Machine-learning estimates, not calculations

With ML-predicted r2SCAN+rVV10, we obtain for tetragonal Ca₂ZnN₂(001) with a cubic SrPd₂(100) overlayer (remark: this method failed a lab check: work of separation) an ideal work of separation of 1.23 J/m^2.
With ML-predicted r2SCAN+rVV10, we obtain for tetragonal Nb₅Si₃(101) with a bct In(101) overlayer an ideal work of separation of 2.48 J/m^2.
With ML-predicted r2SCAN+rVV10, we obtain for tetragonal CdZnTe₂(001) [zincblende (100)] with a hexagonal NbN(10-10) overlayer (remark: this method failed a lab check: work of separation) an ideal work of separation of 0.46 J/m^2.
Calculations on orthorhombic PdP₂O₆(010) with a face-centered cubic Ni(110) overlayer with ML-predicted r2SCAN+rVV10 (remark: this method failed a lab check: work of separation) yield an ideal work of separation of 1.1 J/m^2.
With ML-predicted r2SCAN+rVV10, we obtain for P-3m1 ZrTe2(0001) on P-3m1 MgO2H2(0001) (remark: this method failed a lab check: work of separation) an ideal work of separation of 0.25 J/m^2.
With ML-predicted r2SCAN+rVV10, we obtain for zircon-type YVO₄(100) with an orthorhombic CaSO₄(100) overlayer an ideal work of separation of 1.19 J/m^2.
Calculations on Pnma BaCu2Se2(101) on R-3m Sr2NI(0001) with ML-predicted r2SCAN+rVV10 yield an ideal work of separation of 0.98 J/m^2.
Calculations on tetragonal MoSi₂(110) with a L12-ordered CuAu₃(100) overlayer with ML-predicted r2SCAN+rVV10 yield an ideal work of separation of 3.15 J/m^2.
With ML-predicted r2SCAN+rVV10, we obtain for tetragonal TiAl₃(001) with a tetragonal YSi₂(001) overlayer an ideal work of separation of 3.93 J/m^2.
Calculations on Cd(0001) deposited on aluminium diboride-type YB₂(10−11) with ML-predicted r2SCAN+rVV10 (remark: this method has passed no lab check, and failed one on pairs that react) yield an ideal work of separation of 1.67 J/m^2.
With ML-predicted r2SCAN+rVV10, we obtain for cubic TiPtSn(110) with a rhombohedral PdCoO₂(01-12) overlayer (remark: this method failed a lab check: work of separation) an ideal work of separation of 3.15 J/m^2.
Calculations on Zr(0001) on MgO(001) (rock salt structure) with ML-predicted r2SCAN+rVV10 (remark: this method failed a lab check: a work of adhesion's change between two substrates) yield an ideal work of separation of 1.31 J/m^2.
With ML-predicted r2SCAN+rVV10, we obtain for chalcopyrite MgGeP₂(001) with a tetragonal BaWO₄(001) overlayer an ideal work of separation of 0.84 J/m^2.
With ML-predicted r2SCAN+rVV10, we obtain for hexagonal Ru(10-10) with a body-centered cubic Nb(110) overlayer an ideal work of separation of 5.87 J/m^2.
With ML-predicted r2SCAN+rVV10, we obtain for Fm-3m ScB12(110) on Imm2 Cu2GeTe3(010) an ideal work of separation of 1.76 J/m^2.
With ML-predicted r2SCAN+rVV10, we obtain for I4/mmm Pt2Si(101) on R-3m Ti5Al2C3(0001) an ideal work of separation of 4.39 J/m^2.